Estimates for ideal, clean interfaces

1. CuAu(101) deposited on Mo$_{2}$N(101): estimated r2SCAN+rVV10 (remark: this method has passed no lab check, and failed one on pairs that react) work of separation 2.68 J/m²
2. hexagonal Ti$_{3}$Se$_{4}$(10$\bar{1}$0)/tetragonal CrO$_{2}$(110) junction: estimated r2SCAN+rVV10 work of separation 2.35 J/m²
3. orthorhombic FeAl$_{6}$(100)/hexagonal TaB$_{2}$(10$\bar{1}$1) junction: estimated r2SCAN+rVV10 work of separation 2.48 J/m²
4. L12 HfIr$_{3}$(111)/cubic Fe$_{4}$N(111) junction: estimated r2SCAN+rVV10 work of separation 5.67 J/m²
5. Pm-3m HoTl(100) on Fd-3m Gd2Ti2O7(100): estimated r2SCAN+rVV10 (remark: this method failed a lab check: work of separation) work of separation 2.47 J/m²
6. I4/mcm TlInSe2(211) on Ibam SiSe2(010): estimated r2SCAN+rVV10 work of separation 0.22 J/m²
7. hexagonal WN(0001)/tetragonal NbP(103) junction: estimated r2SCAN+rVV10 work of separation 4.56 J/m²
8. MAX-phase Zr$_{2}$InN(0001)/hexagonal Al$_{5}$C$_{3}$N(0001) junction: estimated r2SCAN+rVV10 (remark: this method failed a lab check: work of separation) work of separation 3.31 J/m²